{"compound": "V₃Ta/a-ZrO₂ stack", "method": "ML-r2SCAN meta-GGA", "remark": "a learned potential made the glass; this method failed a lab check", "eWF [eV]": 3.9}
{"compound": "Ba₂GeSe₄", "space_group": "Ama2", "system": "Ge-site Al", "method": "ML-r2SCAN+rVV10 with HSE06 band edges", "remark": "further charges may be stable", "acceptor level (0/-) above Ev [eV]": 0.7}
{"compound": "amorphous Ni38Hf32In30 oxide", "method": "ML-r2SCAN meta-GGA", "remark": "a learned potential made the glass", "total dielectric constant (electronic + ionic)": 17}
{"compound": "Na₂Be₅NbSbO₁₀", "space_group": "P-4m2", "method": "ML-r2SCAN meta-GGA", "hole effective mass [m_0]": 2.0}
{"compound": "1L-PbI₂/HfN(100)", "method": "ML-r2SCAN+rVV10", "ideal work of separation (unrelaxed) [J m-2]": 1.7}
{"compound": "cubic MgAl₂O₄(110)/trigonal Ag₂BaS₂(0001) heterointerface", "method": "ML-r2SCAN+rVV10 with HSE06 band edges", "valence band offset (MgAl₂O₄ relative to Ag₂BaS₂) [eV]": -2.2}
{"compound": "CaSb₃O(PO₄)₃", "space_group": "P2₁/m", "method": "ML-r2SCAN meta-GGA", "total (electronic + ionic) dielectric constant": 14}
{"compound": "MgIn2Sb2O7", "space_group": "P1", "method": "ML-r2SCAN meta-GGA", "hole effective mass [m_0]": 2.1}
{"compound": "amorphous boron aluminum indium oxide (B₀.₄₈Al₀.₃₁In₀.₂₁O₁.₅)", "method": "ML-r2SCAN with HSE06's shift", "remark": "a learned potential made the glass; this method failed a lab check", "estimated Tauc gap [eV]": 4.5}
{"compound": "Rh in Cu at 900 K", "method": "ML-r2SCAN meta-GGA", "free energy of grain boundary segregation [eV]": -0.1}
{"compound": "SrTi₃SnO₉", "space_group": "Pmc2₁", "method": "ML-HSE06 hybrid DFT", "estimated band-gap energy [eV]": 4.2}
{"compound": "Pd on top of Si(100), with Mg segregated at the interface", "method": "ML-r2SCAN meta-GGA", "specific interfacial energy [J m-2]": -3.4}
{"compound": "GdGaO₃ (gadolinium orthogallate)", "space_group": "I222", "method": "ML-r2SCAN meta-GGA", "high-frequency dielectric constant ε∞": 4.1}
{"compound": "RbKCuP", "space_group": "P21/m", "method": "ML-HSE06 hybrid DFT", "high-frequency dielectric constant ε∞": 5.3}
{"compound": "Cr(110) on Sn-ended SrSnO3(010) (orthorhombic perovskite structure)", "method": "ML-r2SCAN+rVV10 with HSE06 band edges", "electron Schottky barrier [eV]": 0.2}
{"compound": "amorphous La64Ga36 oxide", "method": "an ML model of a learned potential", "specific mass [g/cm3]": 5.5}
{"compound": "RuReO₆ (01-15) surface", "space_group": "R-3", "method": "ML-DFT (PBEsol)", "work function Φ [eV]": 6.5}
{"compound": "LaIr₅ on top of diamond(110)", "method": "ML-r2SCAN with HSE06 band edges", "remark": "this method failed a lab check", "electron Schottky barrier [eV]": 4.1}
{"compound": "crystalline WAlN₂/a-ZrO₂ stack, interfacial oxygen 7 nm⁻²", "method": "ML-r2SCAN meta-GGA", "remark": "a learned potential made the glass", "work of separation W_sep without relaxation [J m-2]": 4.8}
{"compound": "Y2Mg5Cd3InAg8", "space_group": "Pmmm", "method": "ML-r2SCAN meta-GGA", "shear modulus G [GPa]": 28}
{"compound": "hexagonal NiSb(10-11) on top of hexagonal MoS₂(0001)", "method": "ML-r2SCAN+rVV10", "remark": "this method failed a lab check", "separation work [J m-2]": 0.9}
{"compound": "HoPd2Sb2", "space_group": "I4/mmm", "system": "(101) surface", "method": "ML-r2SCAN meta-GGA", "work function Φ [eV]": 4.1}
{"compound": "KSnCl₂F", "space_group": "P1", "method": "ML-r2SCAN+rVV10", "shear modulus G [GPa]": 7}
{"compound": "Hf(0001)/valentinite-type Sb₂O₃(100) interface", "method": "ML-r2SCAN+rVV10 with HSE06 band edges", "electron Schottky barrier [eV]": 1.0}
{"compound": "tetragonal PbTiO₃(100)/cubic Co₃O₄(100) heterointerface", "method": "ML-r2SCAN+rVV10 with HSE06 band edges", "valence band offset (PbTiO₃ relative to Co₃O₄) [eV]": 1.0}
{"compound": "Ba3Cr on amorphous HfO2", "method": "ML-r2SCAN meta-GGA", "remark": "a learned potential made the glass; this method failed a lab check", "eWF [eV]": 3.3}
{"compound": "Nb₃Rh (100) surface", "space_group": "Pm-3n", "method": "ML-RPBE", "E_ads(H) from RPBE [eV]": -0.8}
{"compound": "hexagonal PtSb(10-11)/trigonal Hf₂N₂S(0001)", "method": "ML-r2SCAN+rVV10 with HSE06 band edges", "remark": "this method failed a lab check", "electron Schottky barrier [eV]": 0.4}
{"compound": "Au₃Cu on top of c-BN(001)", "method": "ML-r2SCAN meta-GGA", "specific interfacial energy [J m-2]": 4.9}
{"compound": "ZnSO₃·H₂O", "space_group": "P2₁/c", "method": "ML-r2SCAN and r2SCAN+rVV10", "total (electronic + ionic) dielectric constant": 7}
{"compound": "Sr₂LuWO₆", "space_group": "C2/m", "method": "ML-r2SCAN+U", "average electron effective mass [m_0]": 1.0}
{"compound": "interface of AlAsSb (Sb content 50%) with Zn₀.₅Mg₀.₅Se₀.₅Te₀.₅, strained to In₀.₃₁₂₅Al₀.₆₈₇₅P (001)", "method": "ML-HSE06+SOC", "remark": "this method failed a lab check", "conduction band offset (Zn₀.₅Mg₀.₅Se₀.₅Te₀.₅ relative to AlAs₀.₅Sb₀.₅) [eV]": 0.2}